Surrogate-model predictions

Compound; Space group; Case; Theory; Remark; Result
α-alumina; -; arsenic–manganese complex (As_O–Mn_i); ML-estimated HSE06 hybrid DFT; shallow levels aren't counted; (+5/+4) defect level above the top of the valence band 0.83 eV
rhombohedral LaAlO3; R-3c; Ga on Al's site next to Se on O's site; ML-HSE06 hybrid DFT; -; binding energy (neutral defects, energy cost of separating the pair) 0.16 eV
wurtzite zinc oxide; P63mc, No. 186; vacancy-assisted diffusion of substitutional yttrium on zinc sites, 1- charge state; ML-HSE06 hybrid DFT; -; migration barrier 1.46 eV
4H-silicon carbide; P63mc, No. 186; phosphorus–potassium complex (P_Si–K_i); ML-estimated HSE06 hybrid DFT; shallow levels aren't counted; (+2/0) defect level above the top of the valence band 2.77 eV
bixbyite In2O3; Ia-3; Mg on In's site next to Re on In's site; estimated HSE06 hybrid DFT; -; binding energy (Mg_In^{-1} + Re_In^{+3} -> (Mg_In-Re_In)^{+2}, energy cost of separating the pair) 1.23 eV
m-hafnium oxide; -; silver–scandium complex (AgHf–ScHf); ML-HSE06 hybrid DFT; shallow levels aren't counted; (-2/-3) defect level below the bottom of the conduction band 3.65 eV
α-quartz silica; P3221, No. 154; phosphorus–lithium complex (P_Si–Li_i); ML-HSE06 hybrid DFT; shallow levels aren't counted; (+2/0) defect level above the top of the valence band 4.31 eV
rutile germanium dioxide; P42/mnm, No. 136; interstitial bromine (Br_i) diffusion, 3+ charge state; ML-HSE06 hybrid DFT; -; migration barrier 1.65 eV
sphalerite zinc telluride; -; rhenium–copper complex (Re_Zn–Cu_i); ML-predicted HSE06 hybrid DFT; -; binding energy (Fermi level at the valence band maximum, energy cost of separating the pair) -0.11 eV
rutile TiO2; P42/mnm; Si on Ti's site next to interstitial H; ML-estimated HSE06 hybrid DFT; -; binding energy (Fermi level in the middle of the gap, energy cost of separating the pair) 0.17 eV
zinc-blende indium phosphide; F-43m, No. 216; gallium–nitrogen complex (GaP–NP); ML-estimated HSE06 hybrid DFT; shallow levels aren't counted; (-1/-2) defect level above the top of the valence band 1.14 eV
monoclinic ordered Hf0.5Zr0.5O2; Pc, No. 7; carbon–phosphorus complex (CO–PZr), chemically ordered alloy; ML-predicted HSE06 hybrid DFT; -; binding energy (C_O^{+4} + P_Zr^{+1} -> (C_O-P_Zr)^{+5}, energy cost of separating the pair) 2.11 eV
cubic Sc2O3; Ia-3; Ta on Sc's site next to interstitial F; ML-predicted HSE06 hybrid DFT; shallow levels aren't counted; (0/-1) defect level above the top of the valence band 4.97 eV
diamond-cubic germanium; Fd-3m, No. 227; vacancy-assisted diffusion of substitutional tin on germanium sites, neutral charge state; surrogate HSE06 hybrid DFT; -; migration barrier 1.07 eV
hexagonal boron nitride; -; vacancy–fluorine complex (V_B–F_i); surrogate HSE06 hybrid DFT; shallow levels aren't counted; (0/-1) defect level below the bottom of the conduction band 3.19 eV
CuAu-I ordered InGaAs2; P-4m2; Cu on In's site next to a vacancy of As, an ordered alloy; ML-HSE06 hybrid DFT; -; binding energy (Fermi level at the conduction band minimum, energy cost of separating the pair) 0.98 eV
wurtzite gallium nitride; -; sulfur–fluorine complex (S_N–F_i); ML-estimated HSE06 hybrid DFT; -; binding energy (S_N^{+1} + F_i^{-1} -> (S_N-F_i)^{0}, energy cost of separating the pair) 0.67 eV
diamond cubic silicon; Fd-3m, No. 227; fluorine–ruthenium complex (FSi–RuSi); ML-HSE06 hybrid DFT; shallow levels aren't counted; (+1/0) defect level above the top of the valence band 0.93 eV
wurtzite aluminum nitride; P63mc, No. 186; indium–nitrogen complex (In_Al–N_i); surrogate HSE06 hybrid DFT; shallow levels aren't counted; (+2/+1) defect level above the top of the valence band 0.65 eV
3C-gallium phosphide; -; zirconium–copper complex (Zr_Ga–Cu_i); ML-HSE06 hybrid DFT; shallow levels aren't counted; (+2/+1) defect level above the top of the valence band 1.39 eV
m-zirconia; -; silicon–vacancy complex (SiO–VO); ML-HSE06 hybrid DFT; shallow levels aren't counted; (+2/0) defect level above the top of the valence band 2.84 eV
InGaZnO4; P2/m; Ge on Ga's site next to Mg on Zn's site, an ordered alloy; surrogate HSE06 hybrid DFT; -; binding energy (Fermi level in the middle of the gap, energy cost of separating the pair) 0 eV
β-gallium oxide; C2/m, No. 12; phosphorus–silicon complex (PGa–SiGa); surrogate HSE06 hybrid DFT; -; binding energy (P_Ga^{+2} + Si_Ga^{+1} -> (P_Ga-Si_Ga)^{+3}, energy cost of separating the pair) -0.48 eV
Si3N4; P63/m; Cr migration by the interstitial mechanism, β-phase, charge +3; ML-estimated r2SCAN meta-GGA; -; migration barrier 0.61 eV
rutile tin dioxide; P42/mnm, No. 136; carbon–nitrogen complex (CO–NO); ML-estimated HSE06 hybrid DFT; -; binding energy (Fermi level in the middle of the gap, energy cost of separating the pair) 2.97 eV
HfSiO4; I41/amd; interstitial Hf next to interstitial K; ML-HSE06 hybrid DFT; -; binding energy (Hf_i^{-2} + K_i^{-1} -> (Hf_i-K_i)^{-3}, energy cost of separating the pair) 0.91 eV
rock-salt magnesium oxide; Fm-3m, No. 225; interstitial tellurium (Te_i) diffusion, 2- charge state; ML-estimated HSE06 hybrid DFT; -; migration barrier 1.72 eV
ZB gallium arsenide; -; chlorine–tellurium complex (ClAs–TeAs); estimated HSE06 hybrid DFT; -; binding energy (Cl_As^{0} + Te_As^{+1} -> (Cl_As-Te_As)^{+1}, energy cost of separating the pair) 0.3 eV
2H-MoS2; P63/mmc; Ge on Mo's site next to interstitial Na; estimated HSE06 hybrid DFT; shallow levels aren't counted; (0/-1) defect level above the top of the valence band 0.3 eV
cubic yttrium oxide; Ia-3, No. 206; iodine–zirconium complex (IO–ZrY); surrogate HSE06 hybrid DFT; -; binding energy (I_O^{-1} + Zr_Y^{-1} -> (I_O-Zr_Y)^{-2}, energy cost of separating the pair) 0.81 eV
La2O3; P-3m1; P migration by the interstitial mechanism, hexagonal, charge +1; ML-r2SCAN meta-GGA; -; migration barrier 1.18 eV
cubic carbon; Fd-3m, No. 227; nickel–sulfur complex (NiC–SC); ML-predicted HSE06 hybrid DFT; shallow levels aren't counted; (0/-1) defect level below the bottom of the conduction band 1.16 eV